Provenance: each value below was estimated by a machine-learned model emulating the named method, and none was calculated or measured. Some random noise has been added.

Going by surrogate r2SCAN meta-GGA, the segregation energy per atom (most stable interface position minus a position inside the semiconductor) for the H_i defect sitting between the Mo3Ge film and the Si(111) surface (remark: an idealized interface) should be -1.2 eV.
For a system consisting of interstitial Au next to interstitial Ru in diamond cubic Si (Fd-3m), the surrogate HSE06 hybrid DFT binding energy (positive if they attract) (between neutral defects) is 0.6 eV.
The predicted interface segregation energy (referenced to the dopant inside the semiconductor, negative if the best interface site attracts it) for an interface between amorphous SiO2 and SiGe3(001) containing Al on a host lattice site (remark: an idealized interface; a learned potential made the glass), using surrogate r2SCAN meta-GGA, is about -0.5 eV.
As for Pd at the Zn position next to an interstitial Ta atom (Pd_Zn–Taᵢ) in wurtzite zinc oxide, the Eb (positive = bound) for neutral defects with surrogate HSE06 hybrid DFT comes out at 4.1 eV.
The surrogate HSE06 hybrid DFT result for the binding energy (positive if they attract) (between neutral defects) of Sb on Si's site next to interstitial Ti in diamond cubic Si (Fd-3m) is 0.39 eV.
The binding energy of the complex (energy released on pairing) for neutral pair from neutral constituents for a Sb substitutional on Sn adjacent to Cu in an interstitial position in rutile tin(IV) oxide, according to surrogate HSE06 hybrid DFT, is about 0.1 eV.
[surrogate HSE06 hybrid DFT] The binding energy (positive if they attract) (between neutral defects) for the $\mathrm{P_{O}}$-$\mathrm{Hf_{Ti}}$ complex in tetragonal strontium titanate is about -0.5 eV.
Surrogate HSE06 hybrid DFT binding energy (positive if they attract) (between neutral defects) for a defect pair of tungsten in an interstitial position and hydrogen in an interstitial position (W$_{\mathrm{i}}$–H$_{\mathrm{i}}$) in diamond cubic silicon: about 1.5 eV.
The surrogate HSE06 hybrid DFT data give the Eb (positive if bound) for neutral defects for the Se_Ge-F_Ge associate in Ge as 1.68 eV.
The surrogate r2SCAN meta-GGA number for the segregation energy (negative when the best interface site is more stable than a site inside the semiconductor) of the Zn/Si(110) interface with an interstitial Zr atom (remark: an idealized interface) is -2.4 eV.
In surrogate r2SCAN meta-GGA, the relaxed separation work (lower of the values for leaving the impurity on the film or on the substrate) associated with the W(110)/WSi2(101) stack with 3.7 atoms of F per square nanometre between the layers (remark: not checked against measurements) is about 2.18 J/m^2.
Going by surrogate HSE06 hybrid DFT, the binding energy (positive if they attract) (between neutral defects) for the Cu-H pair (Cu_Si–H_C) in 4H-SiC (P63mc, #186) should be 2.9 eV.
